formula, symmetry, system, functional, remark, result
C6H15N3O7, P21, "neutral oxygen vacancy (V_O), oxygen-rich environment", ML-DFT-r2SCAN, -, formation energy 2.39 eV
Sr2YbTaO6, P21/c, -, "ML-r2SCAN, quasi-harmonic to first order", -, r2SCAN-calculated average linear thermal expansivity at T = 300 K 7.7 ppm/K
"Gd3GaO6(110)/Cu(111), coincidence cell 3", -, -, ML-r2SCAN+rVV10, this method failed a lab check, work of separation 1.23 J/m2
Ra4Zn3HgSe8, P-1, -, ML-r2SCAN+rVV10, -, effective mass of holes 1.49 m_0
β-Al0.5In0.25Ga1.25O3/β-Al1.25In0.25Ga0.5O3 heterostructure on β-Al0.5Ga1.5O3(−201), -, -, an ML model of a dielectric-dependent hybrid + SOC, this method failed a lab check, conduction-band offset (β-Al1.25In0.25Ga0.5O3 minus β-Al0.5In0.25Ga1.25O3) 0.51 eV
Al0.25Ga0.75As0.0625Sb0.9375/Al0.375Ga0.625As0.375Sb0.625 on ZnS0.9375Te0.0625(110), -, -, ML-HSE06 + SOC, this method failed a lab check, valence-band offset (Al0.25Ga0.75As0.0625Sb0.9375 minus Al0.375Ga0.625As0.375Sb0.625) 0.36 eV
Y5Ni8B8, C2/c, (20-1) surface, ML-DFT-r2SCAN, -, workfunction 3.29 eV
La3Al2Bi3O12, Cmc21, -, ML-r2SCANh, -, high-frequency dielectric constant 4.54
CsS(101)/Li3NbO4(100), -, -, ML-r2SCAN+rVV10, this method failed a lab check, work of separation 0.35 J/m2
Ca2NiIrCl6, P21/c, "Ir_Ni + Ni_Ir antisite pair, charge: 0", ML-r2SCAN+U, -, site-exchange energy for two neighboring atoms 1.36 eV
Ca7HgNb16O32, Cm, -, ML-DFT-r2SCAN, -, r2SCAN high-frequency relative permittivity 7.64
Ti(0001) on NaF(110) (rock salt structure), -, -, ML-r2SCAN+rVV10 with HSE06 band edges, -, electron injection barrier 1.56 eV
CsCN (cesium cyanide), R3m, (01-12) slab, ML-DFT-r2SCAN, -, VBM depth below vacuum 5.81 eV
amorphous Ge41In14Se23Te22, -, -, ML-r2SCAN+rVV10, a learned potential made the glass, formation energy E_f -0.10 eV per atom
Se6PdZn2, R-3m, -, ML-DFT-r2SCAN, -, formation enthalpy -0.32 eV per atom
YAgTe2, P-421m, -, ML-DFT-HSE06, -, high-frequency dielectric constant 9.1
Au(111)–WSSe monolayer (Se side down) interface, -, -, ML-r2SCAN+rVV10, -, unrelaxed work of separation W_sep 0.60 J/m2
amorphous Si69Ti21Sc10 oxide, -, -, ML-DFT-r2SCAN, a learned potential made the glass, estimated electronic gap counting tail states 3.40 eV
GaP(110)/In6WO12(0001) heterostructure, -, -, ML-r2SCAN+rVV10 with HSE06 band edges, -, valence-band offset (GaP minus In6WO12) 2.69 eV
BaHgSe2, Pmc21, barium-site lanthanum (La_Ba), ML-DD-RSH-CAM, further charges may be stable, (0/+1) thermodynamic transition level above the valence band edge 1.82 eV
C4H5ClN2O4, P3m1, -, ML-r2SCAN+rVV10, -, G-modulus 9.4 GPa
Tl2Ni2(SO4)3, P213, -, ML-r2SCAN+U, -, effective mass of holes 13.3 m_0
ZrAl3(001)/Fe(110), -, -, ML-r2SCAN+rVV10, this method failed a lab check, work of separation 3.99 J/m2
Ti14Zn30AgPd2(012) slab, Immm, -, ML-DFT-r2SCAN, -, workfunction 4.20 eV
30.2Ga2O3·28.6In2O3·41.3ZnO glass, -, -, ML-r2SCAN+rVV10, a learned potential made the glass, modulus of elasticity 105 GPa
LuAu2ScS4, Pmc21, -, ML-r2SCANh, -, high-frequency dielectric constant 6.77
TaN(11−20) (ε-TaN type) covered by NiAl(110), -, -, ML-r2SCAN+rVV10, this method failed a lab check, work of separation 1.99 J/m2
amorphous Si90Sn6B4 oxide, -, -, ML-DFT-r2SCAN, a learned potential made the glass, static dielectric constant 4.09
LaAlS3, P21/c, "lanthanum-site magnesium (Mg_La), in the growth environment that most promotes this defect", ML-r2SCAN with HSE06 band edges, further charges may be stable, midgap formation energy 0.80 eV
Ga5Bi(10-11) slab, P-62m, -, ML-r2SCAN+rVV10, -, surface formation energy 0.48 J/m2
La8ScGa3Ag2Au2, Cmcm, -, ML-DFT-r2SCAN, -, formation enthalpy -0.51 eV per atom
Y2Si2O7, P21/m, "V on Y's site, in the growth that favours it most", ML-r2SCAN with HSE06 band edges, further charges may be stable, midgap formation energy 1.21 eV